Surrogate-model predictions

ML-estimated r²SCAN+rVV10 gives I4/mcm Cr5B3(001) on I-4 CZTS(001) (remark: this method failed a lab check: work of separation) a work of separation of 3.76 J/m². ML-estimated r²SCAN+rVV10 predicts that P-4m2 HgCdTe2(001) [zincblende (100)] on Pnma YF3(010) has a work of separation of 0.24 J/m².